| compound | symmetry | system | theory | remark | result |
|---|---|---|---|---|---|
| LiPtInO4(101) slab | Imma | - | ML-r2SCAN meta-GGA | - | ionisation energy 4.57 eV |
| Zr9CoS14 | C2/m | - | ML-r2SCAN+rVV10 | - | heat of formation -1.76 eV per atom |
| TaMoO | P63/mmc | - | ML-r2SCAN meta-GGA | - | modulus of rigidity 108 GPa |
| Sr2CdO3(0001) slab | P-3m1 | - | ML-r2SCAN+rVV10 | - | surface energy γ 1.13 J/m2 |
| ZnGaCN3 | Cc | - | ML-r2SCAN+rVV10 | - | effective hole mass 1.58 m_e |
| Cs2ZnTe2(010) slab | Ibam | - | ML-r2SCAN meta-GGA | - | surface energy γ 0.11 J/m2 |
| amorphous Si92Sc8 oxide | - | - | an ML model of a learned potential | - | ρ 2.25 g/cm3 |
| CaCu3Mn2Ru2O12 | Pn-3 | - | ML-r2SCAN meta-GGA | - | heat of formation -1.55 eV per atom |
| β-Al0.5In0.5GaO3/β-Al0.25Ga1.75O3 on β-Al0.5Ga1.5O3(001) | - | - | an ML model of a dielectric-dependent hybrid + SOC | this method failed a lab check | VBO (β-Al0.5In0.5GaO3 relative to β-Al0.25Ga1.75O3) 0.28 eV |
| amorphous Ge0.16Te0.42Se0.42 | - | - | ML-r2SCAN with HSE06's shift | a learned potential made the glass; this method failed a lab check | predicted Tauc optical gap 0.95 eV |
| Cu2W3O8 | C2/m | (110) surface, from the bulk band edges | ML-r2SCAN+U | - | ionisation energy 5.49 eV |
| interface of BaSn0.5Ti0.5O3 with LaScO3, (001) orientation, at the in-plane lattice constant of NdScO3 | - | - | an ML model of a dielectric-dependent hybrid + SOC | this method failed a lab check | CBO (LaScO3 relative to BaSn0.5Ti0.5O3) 1.56 eV |